Neural-network predictions for materials that may not exist (not first-principles results)

When PtSb(10-10) on a Pt(100) substrate is calculated with ML-r2SCAN+rVV10 (remark: this method failed a lab check), the separation work is 2.84 J m-2.

When LaB6(111) on a Ni2Si(001) substrate is calculated with ML-r2SCAN+rVV10 (remark: this method failed a lab check), the separation work is 2.46 J m-2.

We ran ML-r2SCAN+rVV10 on ZrRh3(100) on a NaN3(01-12) substrate (remark: this method failed a lab check) and found that its separation work is 0.93 J m-2.

We ran ML-r2SCAN+rVV10 on InGaZnO4(11-20) on an AlF3(01-12) substrate (remark: this method failed a lab check) and found that its separation work is 0.78 J m-2.

We ran ML-r2SCAN+rVV10 on Ba2PbO4(110) on a GaPO4(0001) substrate (remark: this method failed a lab check) and found that its separation work is 1.94 J m-2.

When Y2C(0001) on a SrMg2Sb2(0001) substrate is calculated with ML-r2SCAN+rVV10 (remark: this method failed a lab check), the separation work is 1.32 J m-2.

We ran ML-r2SCAN+rVV10 on Er(10-10) on a GeSb2Te4(0001) substrate (remark: this method failed a lab check) and found that its separation work is 2.22 J m-2.

We ran ML-r2SCAN+rVV10 on PtIn2(110) on a ScAl3N4(010) [wurtzite (11-20)] substrate (remark: this method failed a lab check) and found that its separation work is 1.18 J m-2.

When CaCO3(0001) on a ThRh3(100) substrate, lattice match 3 is calculated with ML-r2SCAN+rVV10 (remark: this method failed a lab check), the separation work is 1.46 J m-2.

We ran ML-r2SCAN+rVV10 on LaBi(100) on a SiO2(001) (P41212) substrate (remark: this method failed a lab check) and found that its separation work is 1.70 J m-2.

When hexagonal La(0001) on an InAs(110) substrate is calculated with ML-r2SCAN+rVV10 (remark: this method failed a lab check), the separation work is 2.07 J m-2.

When P63mc MgTe(11-20) on P63/mmc MoSe2(0001) is calculated with ML-r2SCAN+rVV10 (remark: this method failed a lab check), the separation work is 0.21 J m-2.